Estimates, from a fitted model

Table. ML-estimated relative permittivity.
Co0.55Zn0.45O (cobalt zinc oxide) (space group No. 225): 15.1
SrTiP2W2O13: 14.6
MoO6Te: 27.1
Cd0.9Sn0.1Te (cadmium tin telluride): 12.2
YbAs5O14: 8.4
Sr2ZnTeS6: 12.1
Gd14O20(SeO4): 15.2
Sr2MgSi3Pb2O13: 13.0
Er2Hg9Te4O20: 13.1
barium zirconium selenide: 57
KSr4Sb3O12: 17.1
Sc0.11Al0.89N (scandium aluminum nitride): 11.2
PbS2 (space group P42/mnm): 68
Na1.72Ag0.28MoO4 (sodium silver molybdenum oxide) (space group No. 227): 7.4
Na2EuGeO4: 9.7
KTa0.6Nb0.4O3 (potassium tantalum niobium oxide): 552